Surrogate-model predictions for possibly hypothetical materials (not calculations):

- potassium cobalt fluoride (KCoF3) (No. 215): ML-r2SCAN+U (remark: without LO-TO splitting) top optical phonon 456 cm⁻¹